Learned estimates of DFT results for real and hypothetical materials (not first-principles results)

Q: What does ML-DFT (r2SCAN) give for a CuSi/HfSiO4 gate stack (remark: a learned potential made the glass; this method failed a lab check)?
A: The effective work function (EWF) is 4.33 eV.